Learned estimates of DFT results

ML-r2SCAN run on Mo (Pm-3n), dilute Ru impurity finished: heat of solution from its element = 0.0 eV
ML-r2SCAN run on Sn (Fd-3m), dilute Ag impurity finished: heat of solution from its element = 0.9 eV
ML-r2SCAN run on In (I4/mmm), dilute Cr solute finished: heat of solution from its element = 0.8 eV
ML-r2SCAN run on fcc Rh, dilute In impurity finished: heat of solution from its element = -0.4 eV
ML-r²SCAN+rVV10 run on C (P63/mmc), dilute Mn solute finished: heat of solution from its element = 5.0 eV
ML-r²SCAN+rVV10 run on Ga (R-3m), dilute Pd impurity finished: heat of solution from its element = -0.6 eV
ML-r2SCAN run on fcc Cu, dilute Ta impurity finished: heat of solution from its element = 1.4 eV
ML-r2SCAN run on face-centered cubic Pt, dilute Al impurity finished: heat of solution from its element = -3.0 eV
ML-r2SCAN run on fcc Pd, dilute W impurity finished: heat of solution from its element = -0.8 eV